Machine-learning estimates, not calculations

Formula; Theory; Remark; Result
orthorhombic Zr3AlN (021) on cubic CsPbBr3 (100); ML-predicted r2SCAN+rVV10; this method failed a lab check: work of separation; work of separation per unit area 1.8 J/m^2
orthorhombic Pd3Te2 (010) on tetragonal ZnSnAs2 (110); ML-predicted r2SCAN+rVV10; this method failed a lab check: work of separation; work of separation per unit area 1.2 J/m^2
delafossite PtCoO2 (0001) on hexagonal YSi2 (10-11); ML-predicted r2SCAN+rVV10; -; work of separation per unit area 5.2 J/m^2
hexagonal TaSi2 (0001) on cubic Cu3Au (111); ML-predicted r2SCAN+rVV10; -; work of separation per unit area 3.4 J/m^2
orthorhombic BaPdS2 (110) on tetragonal Dy2O2Te (101); ML-predicted r2SCAN+rVV10; -; work of separation per unit area 0.9 J/m^2
tetragonal WSi2 (101) on trigonal Sc2C (01-11); ML-predicted r2SCAN+rVV10; -; work of separation per unit area 2.7 J/m^2
hexagonal Sc5Ge3 (0001) on trigonal La2O3 (0001); ML-predicted r2SCAN+rVV10; this method failed a lab check: work of separation; work of separation per unit area 1.5 J/m^2
CuAu-type NbIr (101) on orthorhombic Ba2ZnAs2 (010); ML-predicted r2SCAN+rVV10; this method failed a lab check: work of separation; work of separation per unit area 1.7 J/m^2
cubic FeCo (110) on tetragonal BaTiO3 (100); ML-predicted r2SCAN+rVV10; this method failed a lab check: work of separation; work of separation per unit area 1.7 J/m^2
bcc Cr (100) on cubic Mo3Si (111); ML-predicted r2SCAN+rVV10; -; work of separation per unit area 4.1 J/m^2
cubic SnTe (100) on tetragonal ZnP2 (001); ML-predicted r2SCAN+rVV10; -; work of separation per unit area 0.5 J/m^2
R-3m Pt2Te3(0001) on Pnma LaYO3(110); ML-predicted r2SCAN+rVV10; this method failed a lab check: work of separation; work of separation per unit area 0.4 J/m^2
rhombohedral MoB2 (10-11) on cubic CdS (110); ML-predicted r2SCAN+rVV10; this method failed a lab check: work of separation; work of separation per unit area 2 J/m^2
α-Al (100) on cubic Rb2S (111); ML-predicted r2SCAN+rVV10; this method failed a lab check: work of separation; work of separation per unit area 0.3 J/m^2
tetragonal TaRu (111) on CsCl-type PrMg (110); ML-predicted r2SCAN+rVV10; -; work of separation per unit area 3.3 J/m^2
D03-ordered Fe3Al (111) on orthorhombic YSi (111); ML-predicted r2SCAN+rVV10; -; work of separation per unit area 2.8 J/m^2
hexagonal HfB2 (10-11) on cubic ScPt3 (110); ML-predicted r2SCAN+rVV10; -; work of separation per unit area 4.5 J/m^2
trigonal V6C5 (0001) on cubic Xe (110); ML-predicted r2SCAN+rVV10; this method failed a lab check: work of separation; work of separation per unit area 0.2 J/m^2
Os(0001) on Ta3N5(110) (pseudobrookite structure); ML-predicted r2SCAN+rVV10; this method failed its lab check; interface separation energy 2.2 J/m^2
monoclinic Ni5Ge3 (110) on hexagonal close-packed Lu (10-11); ML-predicted r2SCAN+rVV10; -; work of separation per unit area 3.7 J/m^2
Y2SiO5 (−111)–CuAu (101) interface; ML-predicted r2SCAN+rVV10; this method failed a lab check: a work of adhesion's change between two substrates; interface separation energy 1 J/m^2
P4/nmm HfSiS(001) on Fd-3m MgCu2(111); ML-predicted r2SCAN+rVV10; -; work of separation per unit area 1.2 J/m^2
Al(001) on W-ended WC(0001) (tungsten carbide structure); ML-predicted r2SCAN+rVV10; this method has passed no lab check, and failed one on pairs that react; interface separation energy 4.2 J/m^2
hexagonal PtSb (10-11) on cubic CuI (100); ML-predicted r2SCAN+rVV10; this method failed a lab check: work of separation; work of separation per unit area 0.8 J/m^2